Estimates, from a fitted model

Note that the room-temperature ML-estimated direct bandgap of WSiS₄ is 2.28 eV.

For Sn0.1Si0.9: ML-estimated direct gap ≈ 1.40 eV